Surrogate-model predictions

{"compound": "SiC", "space_group": "F-43m", "system": "Re migration by the vacancy mechanism, 3C, on C's site, paired with a vacancy of C, charge 0", "method": "estimated r²SCAN", "migration barrier [eV]": 4.7}